Estimated by a model fitted to DFT

{"formula": "zircon-type HfSiO4", "case": "complex of Y in place of one Hf atom and an extra, interstitial Na atom", "xc": "surrogate HSE06", "binding energy for E_F pinned at mid-gap [eV]": 0.48}
{"formula": "ferroelectric orthorhombic HfO2", "case": "single Li atom replacing Hf in the first coordination shell of an extra O atom between lattice sites", "xc": "estimated HSE06", "binding energy (attraction positive) for Li_Hf(0) + O_i(+1) → Li_Hf–O_i(+1) [eV]": 2.19}
{"formula": "wurtzite GaN", "sg": "P63mc", "case": "fluorine replacing a nitrogen atom beside copper replacing a gallium atom", "xc": "surrogate HSE06", "stabilization energy of the pair in Cu_Ga(-2) + F_N(+2) → Cu_Ga–F_N(0) [eV]": 2.79}
{"formula": "α-quartz SiO2", "case": "complex of Sr substituting for Si and one Zn atom in place of a host Si atom at nearest-neighbour separation", "xc": "ML-estimated HSE06", "binding energy of the -3 complex [eV]": -0.58}
{"formula": "Ge-I", "case": "O on Ge's site next to interstitial Cr", "xc": "estimated HSE06", "complex binding energy, O_Ge(-1) + Cr_i(+1) → O_Ge–Cr_i(0) [eV]": 2.15}
{"formula": "bixbyite In2O3", "case": "complex of substitutional N on the O sublattice and Sc substituting for In", "xc": "surrogate HSE06", "binding energy (attraction positive) for N_O(-1) + Sc_In(0) → N_O–Sc_In(-1) [eV]": -0.23}
{"formula": "rutile SnO2", "case": "Cd_Sn-F_O pair", "xc": "estimated HSE06", "pair binding energy for a Fermi level at mid-gap [eV]": 1.41}
{"formula": "zircon, ZrSiO4", "case": "one K atom in an interstitial position next to the Ba-on-Si substitution", "xc": "estimated HSE06", "binding energy (attraction positive) for Ba_Si(-2) + K_i(+1) → Ba_Si–K_i(-1) [eV]": 1.25}
{"formula": "β-Si3N4", "case": "nearest-neighbor pair of interstitial oxygen and a Na_i interstitial", "xc": "surrogate HSE06", "charge-conserving binding energy for Na_i(+1) + O_i(-2) → Na_i–O_i(-1) [eV]": 2.04}
{"formula": "cubic diamond (C)", "case": "extra, interstitial carbon atom next to a copper interstitial", "xc": "ML-HSE06", "binding energy of the -1 complex [eV]": 4.52}
{"formula": "wurtzite AlN", "case": "As_N-Ga_Al complex", "xc": "ML-HSE06", "reaction energy gain for As_N(+1) + Ga_Al(0) → As_N–Ga_Al(+1) [eV]": 0.19}
{"formula": "zinc-blende BAs", "case": "Al_B-As_B complex", "xc": "surrogate HSE06", "binding energy evaluated at mid-gap [eV]": 0.03}